ML-HSE06 gives PtS₄Sb₂ (space group P4/ncc, no. 130) an estimated band gap of 1.1 eV.

ML-HSE06 gives HfO₅Pd₂ (space group Imm2, no. 44) an estimated band gap of 0.2 eV.

ML-HSEsol predicts that TlPb26Se26F (space group Fm-3m) has an estimated band gap of 0.6 eV.

ML-HSE06 gives Ag18PuN6Se5O18 (space group P1) an estimated band gap of 1.1 eV.

ML-HSE06 predicts that Bi₂Cs₄Na₄P₂Si (space group P2₁, no. 4) has an estimated band gap of 1.1 eV.

ML-HSE06 gives MgNiPtO6 (space group P42nm) an estimated band gap of 0.5 eV.

ML-HSE06 predicts that Cu₂Sn₂Sr (space group I4/mmm, no. 139) has an estimated band gap of 0.0 eV.

ML-HSE06 predicts that ordered Mg₀.₂₅Cd₀.₇₅O (space group I4/mmm, no. 139) has an estimated band gap of 1.2 eV.

ML-HSE06 gives F₂₉Nb₉O₂₀Pb₁₂ (space group I4/m, no. 87) an estimated band gap of 4.1 eV.

ML-HSE06+D3 gives B₂ClF₁₁Hg₃ (space group R3̄, no. 148) an estimated band gap of 3.6 eV.

ML-HSE06 gives C₃₀Eu₄Li₁₀O₂₆ (space group P1̄, no. 2) an estimated band gap of 0.4 eV.

ML-G0W0 with spin-orbit coupling gives Ba2SiSe4 (space group P21/m) an estimated band gap of 3.9 eV.

ML-GW (G₀W₀@r2SCAN) gives Rb7GeIrO8 (space group F-43m) an estimated band gap of 2.0 eV.

ML-HSE06 gives Hf5Tc3WS14 (space group P-42m) an estimated band gap of 0.2 eV.

ML-HSE06 gives K3Sn2US6 (space group C2/m) an estimated band gap of 1.6 eV.

ML-HSE06 gives CrH₁₂O₆Pb₁₂ (space group R3, no. 146) an estimated band gap of 1.1 eV.

ML-HSE06 predicts that CsBaF5 (space group P-421m) has an estimated band gap of 3.5 eV.

ML-HSE06 predicts that Rb2PbCd2Te4 (space group C2/m) has an estimated band gap of 1.9 eV.

ML-HSE06 gives Al₁₅B₈Mo (space group Ibam, no. 72) an estimated band gap of 0.0 eV.

ML-HSE06 predicts that FrNa₂Se₄Ta (space group I4̄2m, no. 121) has an estimated band gap of 3.0 eV.

ML-DD-r2SCANH with spin-orbit coupling gives FeNaNd₂O₆ (space group P2₁, no. 4) (remark: 4f levels left out) an estimated band gap of 3.0 eV.

ML-DD-RSH-CAM gives CdGa₃S₃ScSe₄ (space group C2/c, no. 15) an estimated band gap of 2.8 eV.

ML-HSE06 gives Au₁₆F₂N₁₃Zr (space group P1̄, no. 2) an estimated band gap of 0.0 eV.

ML-HSE06 predicts that As₆O₁₇Sn (space group C2, no. 5) has an estimated band gap of 4.0 eV.

ML-HSE06 predicts that CsF₂GaO (space group Pbcm, no. 57) has an estimated band gap of 5.7 eV.

ML-DD-r2SCANH with spin-orbit coupling gives Cs₅Na₃Nb₅O₂₄Ta₃ (space group P1, no. 1) an estimated band gap of 4.6 eV.

ML-HSE06 predicts that KCa6V4O17 (space group C2/m) has an estimated band gap of 2.2 eV.

ML-HSE06 predicts that B₆CaN₁₂Sr₈ (space group Pm3̄m, no. 221) has an estimated band gap of 3.3 eV.

ML-HSE06 gives Al₅N₄RbS₂ (space group Fdd2, no. 43) an estimated band gap of 4.2 eV.

ML-HSE06 predicts that Bi₃Sc₁₀Te₃ (space group R32, no. 155) has an estimated band gap of 0.0 eV.

ML-HSE06 gives O₇PtRb₄Si₂ (space group P1̄, no. 2) an estimated band gap of 4.0 eV.

ML-HSE06 predicts that NaNiPaSe3 (space group Cmcm) has an estimated band gap of 1.4 eV.